Wherever a method is named below, the value is a machine-learned estimate of what it would give, not a calculation or measurement. Some random noise has been added.

In this work, the neutral-state binding energy for an extra Ni atom between lattice sites next to the H_i defect in BN (P63/mmc) at the ML-estimated HSE06 level is about 2.42 eV.
The ML-estimated HSE06 data give the neutral-state binding energy for the nearest-neighbour configuration of substitutional Be on the Te site and one Al atom in place of a host Te atom in monolayer MoTe2 as 0.7 eV.
Within ML-estimated HSE06, the association energy (energy released on pairing, with all species neutral) for an interstitial Cr atom and a single W atom replacing Zr on neighbouring sites in Hf0.5Zr0.5O2 in hafnia's polar orthorhombic form, with Hf and Zr in alternate (001) planes comes to 4.39 eV.
[ML-estimated r2SCAN+rVV10] The work of separation after relaxation for Cu(111) on In2O3(01-12) (corundum structure) with 1.3e15 Mn atoms per square centimetre trapped beneath the film (remark: this method failed a lab check: a work of adhesion's change between two substrates) is 2.64 J/m².
Question: For a single Bi atom replacing Si at the boundary between Si(110) and a film of HfGe2 (remark: an idealized interface), what is the solute segregation energy (energy with the dopant at its preferred interface site less that with it in the semiconductor) in ML-estimated r2SCAN? Answer: about -1.23 eV.
Estimated complex binding energy (sum of the two neutral formation energies minus that of the neutral pair) for a pair of adjacent defects in zircon, ZrSiO4 comprising one S atom in an interstitial position and one Co atom in an interstitial position (ML-estimated HSE06): 3.44 eV.
The table lists the ML-estimated r2SCAN work of separation (relaxed, with the impurity staying on whichever surface gives the lower energy) for an interface holding a sheet density of 1.2e15 Cl atoms per cm² between Co(0001) and LaScO3(100) (orthorhombic perovskite structure) (remark: not checked against measurements) as about 0.99 J/m2.
